crystal	theory	valence band lineup (Pb2ZrTiO6 measured from Ba3In2O6) [eV]
I4mm Pb2ZrTiO6(100) [perovskite (110)] on I4/mmm Ba3In2O6(001)	ML-r2SCAN+rVV10 with HSE06 band edges	0.30